A fitted model's guesses for known or invented materials (not calculations).

Formula	Space group	Case	Method	Site-exchange energy for two neighboring atoms [eV]
BaCa2Mn6Ge6	Cmc21	Ca–Mn antisite pair, charge: 0	ML-DFT (r2SCAN)	1.52